Machine-learning estimates, not calculations

Compound; Symmetry; Case; Theory; Remark; Result
hexagonal BN; -; first-neighbour pair formed by the O_N substitutional defect and Zn on the B sublattice; ML-predicted HSE06; -; binding energy for O_N(+1) + Zn_B(-1) → O_N–Zn_B(0) 2.79 eV
Si; -; interstitial W, q = +2, diamond-cubic; ML-predicted HSE06; -; migration barrier 1.75 eV
monoclinic HfO2; P21/c; single Se atom replacing O directly beside substitutional La on the Hf site; estimated HSE06; shallow levels aren't counted; energy of the +1/-1 transition above the valence band top 2.15 eV
α-Al2O3; -; In on the Al sublattice next to a single Na atom replacing Al; estimated HSE06; -; binding energy associated with In_Al(0) + Na_Al(-1) → In_Al–Na_Al(-1) 0.22 eV
crystalline InGaZnO4, with Ga and Zn ordered in rows; -; Sb_In-Zn_Ga pair; estimated HSE06; shallow levels aren't counted; thermodynamic +2/+1 level above the valence band 0.04 eV
hafnon (HfSiO4); -; first-neighbour pair formed by one C atom in an interstitial position and a vacancy left by a missing O atom; estimated HSE06; shallow levels aren't counted; +1/0 thermodynamic level below the CBM 3.64 eV
Sc2O3; -; W on interstitial sites [+6], bixbyite; estimated r2SCAN; -; diffusion barrier 2.5 eV
wurtzite AlN; -; Ca on Al's site next to interstitial Li; surrogate HSE06; shallow levels aren't counted; thermodynamic +1/0 level above the valence band 0.63 eV
2H-WSe2; -; Br on Se's site next to Sn on W's site; ML-predicted HSE06; -; equilibrium binding energy at the conduction band's bottom 1.05 eV
bixbyite Y2O3; -; Nb on Y's site next to Sc on Y's site; ML-estimated HSE06; shallow levels aren't counted; energy of the 0/-1 transition above the valence band top 5.31 eV
zinc-blende CdTe; F-43m; Cd_i-O_i pair; estimated HSE06; -; energy released by the reaction Cd_i(+2) + O_i(0) → Cd_i–O_i(+2) 0.24 eV
In2O3; Ia-3; interstitial Ni atoms in charge state 0, bixbyite; ML-r2SCAN; -; migration barrier 1.03 eV
wurtzite GaN; -; Hf_Ga-V_N complex; surrogate HSE06; shallow levels aren't counted; +2/+1 ionization level above the VBM 2.14 eV
wurtzite ZnO; P63mc; Ga on the Zn sublattice paired with an interstitial Co atom at nearest-neighbour distance; ML-predicted HSE06; -; complex binding energy with E_F at the valence band's top -1.4 eV
beta-Ga2O3; C2/m; Mo in place of one Ga atom next to a Zr atom occupying a Ga site; ML-predicted HSE06; shallow levels aren't counted; +3/+2 level, VBM-referenced 1.7 eV
4H-SiC; -; complex of substitutional Ge on the C sublattice and interstitial C; ML-HSE06; -; binding energy, neutral complex from neutral partners 0.38 eV
α-quartz SiO2; P3221; K_Si-O_i complex; ML-predicted HSE06; shallow levels aren't counted; location of ε(-3/-5) above the valence band edge 5.96 eV
cuprite Cu2O; -; Al atom occupying a Cu site next to a C_i interstitial; estimated HSE06; shallow levels aren't counted; location of ε(+1/0) above the valence band edge 0.79 eV
C; Fd-3m; first-neighbour pair formed by B substituting for C and In substituting for C; ML-HSE06; shallow levels aren't counted; transition level above valence band (-1/-2) 4.24 eV
zinc-blende GaAs; F-43m; substitutional silver on the gallium sublattice next to germanium on the gallium site; estimated HSE06; -; binding energy (positive if they attract) (Ag_Ga(-2) + Ge_Ga(+1) → Ag_Ga–Ge_Ga(-1)) 0.59 eV
YF3; Pnma; diffusing Ta interstitials, q = +3, orthorhombic; ML-r2SCAN; -; rate-limiting migration barrier 1.83 eV
GaP; F-43m; Y_Ga + V_Ga complex in charge state -3, zinc-blende; estimated r2SCAN; -; rate-limiting migration barrier 2.29 eV
monoclinic ZrO2; -; titanium at a zirconium site beside substitutional phosphorus on the zirconium sublattice; estimated HSE06; -; binding energy (attraction positive) for P_Zr(+2) + Ti_Zr(+1) → P_Zr–Ti_Zr(+3) 0.26 eV
rock-salt MgO; -; S_O-Ti_Mg pair; estimated HSE06; -; binding energy of the complex formed via S_O(0) + Ti_Mg(+1) → S_O–Ti_Mg(+1) 0.36 eV